Ga3InSrO7 in Cmm2 was studied in ML-r2SCAN, quasi-harmonic to first order, where its αV/3 at 300 K (r2SCAN) equals 7.0 ppm/K.